- a-AlON (47.9 at.% Al, 12.5 at.% O and 39.6 at.% N): ML-r2SCAN with HSE06's shift (remark: a learned potential made the glass; this method failed a lab check) predicted Tauc gap 3.90 eV
- amorphous silicon sodium aluminum oxide (Na/(Si+Na+Al) = 0.33, Al/(Si+Na+Al) = 0.1): ML-r2SCAN with HSE06's shift (remark: a learned potential made the glass; this method failed a lab check) predicted Tauc gap 5.95 eV
- amorphous Nb33Te32Ta22Ti13 oxide: ML-r2SCAN with HSE06's shift (remark: a learned potential made the glass; this method failed a lab check) predicted Tauc gap 3.87 eV
- amorphous In41Sb33Te26: ML-r2SCAN with HSE06's shift (remark: a learned potential made the glass; this method failed a lab check) predicted Tauc gap 0.27 eV
- amorphous In15Ge7Se57Te21: ML-r2SCAN with HSE06's shift (remark: a learned potential made the glass; this method failed a lab check) predicted Tauc gap 1.05 eV
- amorphous B48Ni42Y10 oxynitride with 75% N: ML-r2SCAN with HSE06's shift (remark: a learned potential made the glass; this method failed a lab check) predicted Tauc gap 3.14 eV
- amorphous hafnium aluminum strontium barium oxide (Al/(Hf+Al+Sr+Ba) = 0.21, Sr/(Hf+Al+Sr+Ba) = 0.15, Ba/(Hf+Al+Sr+Ba) = 0.11): ML-r2SCAN with HSE06's shift (remark: a learned potential made the glass; this method failed a lab check) predicted Tauc gap 5.57 eV
- amorphous W39P31Nb30 oxide: ML-r2SCAN with HSE06's shift (remark: a learned potential made the glass; this method failed a lab check) predicted Tauc gap 4.00 eV
- a-LaSiAlON (20.2 at.% La, 17.8 at.% Si, 1.6 at.% Al, 44.7 at.% O and 15.7 at.% N): ML-r2SCAN with HSE06's shift (remark: a learned potential made the glass; this method failed a lab check) predicted Tauc gap 4.31 eV
- amorphous tantalum strontium oxide (Ta0.76Sr0.24O2.14): ML-r2SCAN with HSE06's shift (remark: a learned potential made the glass; this method failed a lab check) predicted Tauc gap 4.80 eV
- amorphous silicon lanthanum boron oxide (La/(Si+La+B) = 0.29, B/(Si+La+B) = 0.05): ML-r2SCAN with HSE06's shift (remark: a learned potential made the glass; this method failed a lab check) predicted Tauc gap 6.55 eV
- a-Te-Sb-Ge (36 at.% Sb and 16 at.% Ge, balance Te): ML-r2SCAN with HSE06's shift (remark: a learned potential made the glass; this method failed a lab check) predicted Tauc gap 0.47 eV